# Learned estimates of DFT results for real and hypothetical materials

## Ag42 Rb5 (space group P4/mmm, #123)
ML-r2SCAN+rVV10 results
modulus of rigidity (G): 18 GPa

## Hf6 Rb1 S32 Y13 (space group P2/m, #10)
ML-r2SCAN+rVV10 results
modulus of rigidity (G): 17 GPa